Surrogate-model predictions

crystal  functional  remark  work of separation [J/m²]
trigonal GaPO4(10-12) with a cubic Pt(111) overlayer  ML-r²SCAN+rVV10  this method failed a lab check: work of separation  1.5
I41/amd Mo2N(100) on Fm-3m Pd(110)  ML-r²SCAN+rVV10  -  3.7
cubic Ag(100) with a cubic ScRh3(111) overlayer  ML-r²SCAN+rVV10  -  2.8
Au(001) bonded to Ti2N(110)  ML-r²SCAN+rVV10  this method has passed no lab check, and failed one on pairs that react  3.6